Properties predicted by machine learning for possibly hypothetical materials (not calculations)

ML-r²SCAN run on BiZnO2F (P21/m) finished: electronic permittivity by r2SCAN = 4.1
ML-HSE run on Br1 C2 Cs1 N2 Ni1 (I4/mmm, no. 139) finished: electronic permittivity = 3.0
ML-r²SCAN run on Al1 N1 O4 (F-43m, no. 216) finished: electronic permittivity by r2SCAN = 2.1
ML-r²SCAN run on Fr3LaF6 (P21/c) finished: electronic permittivity by r2SCAN = 2.3
ML-r2SCAN+U and HSE06 run on B2 Ba2 Mn1 O6 (C2/m, no. 12) finished: electronic permittivity = 3.3
ML-HSE run on Sc1 Se6 Tl1 Zr2 (R-3, no. 148) finished: electronic permittivity = 7.6
ML-r²SCAN run on Ca2 O6 Rh1 Sn1 (P21/c, no. 14) finished: electronic permittivity by r2SCAN = 7.2
ML-HSEsol run on Au1 Ga1 Te2 (Ibam, no. 72) finished: electronic permittivity = 9
ML-HSE run on Mg1 O4 Te1 (P2/c, no. 13) finished: electronic permittivity = 3.5
ML-r²SCAN run on As2 P1 (Pm, no. 6) finished: electronic permittivity by r2SCAN = 11
ML-HSE run on Ga2 Ge2 O11 Si2 (P-1, no. 2) finished: electronic permittivity = 3.0
ML-r2SCAN+U and HSE06 run on Co1 F3 Tl1 (Cmcm, no. 63) finished: electronic permittivity = 3.1
ML-r²SCAN run on Ag2 Ca3 In4 S12 W1 (C2/c, no. 15) finished: electronic permittivity by r2SCAN = 7.1
ML-HSE run on Cs1 F8 I1 (P4/nmm, no. 129) finished: electronic permittivity = 2.1
ML-r²SCAN run on Cl1 Ga1 Te1 (P213, no. 198) finished: electronic permittivity by r2SCAN = 5.1
ML-HSEsol run on Ca1 Cl4 I2 (Imma, no. 74) finished: electronic permittivity = 3.7
ML-r²SCAN run on Al2 O10 Sr1 Ti3 (Cm, no. 8) finished: electronic permittivity = 4.5
ML-r²SCAN run on yttrium oxyorthogermanate (Y2GeO5) (C2/c, no. 15) finished: electronic permittivity by r2SCAN = 3.4
ML-r²SCAN run on Hg1 Mn2 Te3 (Imm2, no. 44) finished: electronic permittivity by r2SCAN = 8
ML-HSE run on Bi2 Mg16 O19 (Aem2, no. 39) finished: electronic permittivity = 3.7
ML-HSE run on Al1 Cl4 Fr1 (Pnma, no. 62) finished: electronic permittivity = 2.5
ML-HSE run on Al1 Ca2 O11 P1 V2 (C2/m, no. 12) finished: electronic permittivity = 3.4
ML-r2SCANh run on Mg2 Nb6 O24 Ti3 Zn1 (P-1, no. 2) finished: electronic permittivity = 4.9
ML-r²SCAN run on AgZn3AsO5 (P1) finished: electronic permittivity by r2SCAN = 4.3